Surrogate-model predictions for known or invented materials:

With ML-DFT-r2SCAN, we obtain for orthorhombic RhRuOsV (Pmmm) a single-crystal elastic constant C66 of 228.3 GPa.